Surrogate-model predictions

With ML-estimated HSE06, we obtain for the nearest-neighbour pair of substitutional Mg on the Hf site and Mn at a site normally held by Hf in HfZrO4 in Pc (an ordered alloy) (remark: shallow levels aren't counted) a transition level below conduction band (+1/0) of 4.66 eV.
Calculations on B on Hf's site next to B on Hf's site in monoclinic HfO2 with surrogate HSE06 (remark: shallow levels aren't counted) yield a transition level below conduction band (0/-2) of 4.12 eV.
Calculations on the nearest-neighbour pair of Hf substituting for Zn and As substituting for O in wurtzite ZnO in P63mc with ML-predicted HSE06 (remark: shallow levels aren't counted) yield a transition level below conduction band (+3/+2) of 2.47 eV.
Calculations on a F interstitial beside a Cu_Si substitution in quartz (SiO2) in P3221 with surrogate HSE06 (remark: shallow levels aren't counted) yield a distance of the 0/-1 level below the conduction band of 5.91 eV.
Calculations on Se at a site normally held by O with substitutional Y on the Al site as its nearest neighbour in alpha-Al2O3 in R-3c with ML-predicted HSE06 (remark: shallow levels aren't counted) yield a ε(+2/+1) measured down from the conduction band edge of 6.52 eV.
With ML-HSE06, we obtain for Cu on the Mo site paired with Sb at a Mo site in 2H-MoS2 in P63/mmc (remark: shallow levels aren't counted) a depth of the -1/-2 level below the CBM of 0.83 eV.
With ML-estimated HSE06, we obtain for Ca on Sn's site next to Ga on Sn's site in rutile SnO2 (remark: shallow levels aren't counted) a transition level below conduction band (-2/-3) of 0.78 eV.
With surrogate HSE06, we obtain for a Te_Se substitution beside lutetium at a tungsten site in bulk 2H-WSe2 (remark: shallow levels aren't counted) a E_C − ε(0/-1) of 1.03 eV.
With ML-HSE06, we obtain for As substituting for N next to Fe substituting for Al in wurtzite AlN (remark: shallow levels aren't counted) a +2/+1 level below the conduction band minimum of 4.92 eV.
Calculations on a complex of barium on the beryllium site and a missing beryllium atom in wurtzite BeO with ML-estimated HSE06 (remark: shallow levels aren't counted) yield a CBM-referenced depth of ε(+2/+1) of 9.17 eV.
With estimated HSE06, we obtain for the Ag_Ga-V_Ga complex in InGaZnO4 in P2/m (an ordered alloy) (remark: shallow levels aren't counted) a CBM-referenced depth of ε(+1/0) of 2.38 eV.
With ML-HSE06, we obtain for beryllium replacing a carbon atom next to a Zr_C substitution in diamond (C) (remark: shallow levels aren't counted) a charge transition level (-1/-2) below the conduction band minimum of 0.28 eV.
With estimated HSE06, we obtain for a nearest-neighbor pair of substitutional manganese on the gallium sublattice and substitutional hafnium on the gallium sublattice in wurtzite GaN in P63mc (remark: shallow levels aren't counted) a +1/0 thermodynamic level below the CBM of 2 eV.
Calculations on a complex of Ag in place of one Si atom and B at a Si site in diamond cubic Si in Fd-3m with surrogate HSE06 (remark: shallow levels aren't counted) yield a 0/-1 thermodynamic level below the CBM of 0.6 eV.
With estimated HSE06, we obtain for K at a C site paired with S in place of one C atom in 4H-SiC (remark: shallow levels aren't counted) a +4/+3 thermodynamic level below the CBM of 3 eV.
Calculations on the Sn_Ga-Cu_i pair in monoclinic Ga2O3 with ML-estimated HSE06 (remark: shallow levels aren't counted) yield a ε(+2/0) measured down from the conduction band edge of 0.6 eV.
With surrogate HSE06, we obtain for N substituting for O next to Nb occupying one Ti site in tetragonal SrTiO3 (remark: shallow levels aren't counted) a E_C − ε(+6/+5) of 2.28 eV.